Machine-learning estimates, not calculations

ZrPtGe(101) covered by TiGa₃(112) by ML-r2SCAN+rVV10 -> work of separation 2.78 J/m²
tetragonal BaTiO₃(110) covered by ScPt(110) by ML-r2SCAN+rVV10 (remark: this method failed a lab check: work of separation) -> work of separation 1.93 J/m²